Neural-network predictions for materials that may not exist.

La3PO3 (space group C2/m); ML-r2SCAN; elastic stiffness constant C66 27.3 GPa
V6WCu2 (space group P-1); ML-r2SCAN; elastic stiffness constant C66 66.6 GPa
Cs2ScZrAs4 (space group P2/m); ML-r2SCAN; elastic stiffness constant C66 23.5 GPa
Mn(PF6)F (space group Imma); ML-r2SCAN; elastic stiffness constant C66 14.0 GPa
TiMn2O4 (space group I4_1/amd); ML-r2SCAN+U; elastic stiffness constant C66 38.5 GPa
Y2AlPtGa4 (space group Amm2); ML-r2SCAN; elastic stiffness constant C66 80.2 GPa
Sc2TiMoO8 (space group Cmmm); ML-r2SCAN; elastic stiffness constant C66 36.7 GPa
Sc4GeAsMn2 (space group P2/m); ML-r2SCAN; elastic stiffness constant C66 54.1 GPa